Neural-network predictions for materials that may not exist (not simulated directly).

With an ML model of the study of adsorption in HSE06 (starting from r2SCAN's structures), we obtain for the (010) surface of Ag2ZrS3 in Pnma a HSE06-calculated chlorine adsorption energy ΔE_Cl of 0.32 eV.
Calculations on tantalum titanium oxide glass (Ta0.73Ti0.27O2.365) with ML-r2SCAN with HSE06's shift (remark: a learned potential made the glass; this method failed a lab check) yield a predicted Eg (Tauc) of 4.38 eV.
With ML-r2SCAN, we obtain for aluminum silicon lanthanum oxide glass (Al0.7Si0.23La0.07O1.615) (remark: a learned potential made the glass) a predicted bandgap energy with band tails included of 4.23 eV.
With ML-r2SCAN, we obtain for the Mg–Sb antisite pair in magnesium antimonide Mg3Sb in Pmmn (charge: 0) a site-exchange energy for two neighboring atoms of 0.90 eV.
With ML-r2SCAN with HSE06 band edges, we obtain for a LaGa2 contact on CdTe(110) (remark: this method failed a lab check) a Schottky barrier height for electrons of -0.09 eV.
With ML-r2SCAN+rVV10, we obtain for the gold indium sulfide AuInS2 in Pbcn an effective mass (holes) of 0.67 m0.
Calculations on the (501) surface of LiBePS4 in I-4 (from the bulk band edges) with ML-r2SCAN yield an ionisation energy of 6.70 eV.
Calculations on antisite Sr on the Cd sublattice in strontium cadmium selenide SrCdSe2 in Pmc21 with ML-r2SCAN+rVV10 with HSE06 band edges (remark: further charges may be stable) yield a (0/1+) CTL above the VBM of 0.13 eV.
With ML-r2SCAN, we obtain for a neutral O vacancy in barium strontium oxide Ba4SrO4 in I4mm (O-rich) an E_form of 6.37 eV.
With ML-r2SCAN+rVV10, we obtain for MoSi2(110) with a Cu3Au(111) overlayer (remark: this method failed a lab check) a reversible work per unit area to separate the interface into two free surfaces of 3.00 J/m2.
With ML-r2SCAN, we obtain for the Hf–Y antisite pair in Y2HfIn9 intermetallic in P4/mmm (charge: 0) a site-exchange energy for two neighboring atoms of 0.11 eV.
Calculations on an isolated Ag solute atom in titanium (Ti) in Pm-3n with ML-r2SCAN yield a solution energy E_sol (elemental solute reference) of 0.08 eV.
Calculations on La in an hcp Co matrix (T = 800 K) with ML-r2SCAN yield a ΔG_seg at grain boundaries of -1.80 eV.
With ML-HSE06, we obtain for Ba12TaNb2Rh9O36 in R-3m a predicted energy band gap of 0.44 eV.
Calculations on Co on La's site in La2MgGeO6 in R-3 (in the growth that favours it most) with ML-r2SCAN with HSE06 band edges (remark: further charges may be stable) yield a formation energy with the Fermi level at midgap of 1.46 eV.
Calculations on K4SnO3 in P2/m with ML-r2SCAN yield an orientation-averaged linear expansion coefficient α(300 K) of 24.2 ×10⁻⁶ K⁻¹.
With ML-r2SCAN, we obtain for KNb5O13 in Pbcm a conduction-band effective mass of 1.74 m0.
Calculations on a K2Na4H18Pt3O18(102) slab in P-1 with ML-r2SCAN yield an ionisation energy of 4.59 eV.
With ML-r2SCAN, we obtain for TaIr on BAs(110) an areal energy density of the interface of 1.50 J/m2.
With ML-r2SCAN, we obtain for IrSb3O8 in P1 a conduction-band effective mass of 0.99 m0.
Calculations on NbO(RuO4) in P4/n with ML-r2SCAN yield a static k value of 31.8.
Calculations on amorphous HfSiO4 with a MnW overlayer with ML-r2SCAN (remark: a learned potential made the glass) yield a work of separation with slabs frozen at the interface geometry of 1.88 J/m2.
Calculations on a (100)-oriented surface of cerium diantimonide (CeSb2) in C2/m with an ML model of the study of adsorption in HSE06 (starting from r2SCAN's structures) yield a HSE06-calculated sulfur adsorption energy ΔE_S of -1.33 eV.
With ML-r2SCAN+rVV10, we obtain for a K3PrZrSnCl13(0001) slab in R-3 (from the bulk band edges) (remark: 4f levels left out) an ionisation energy of 5.51 eV.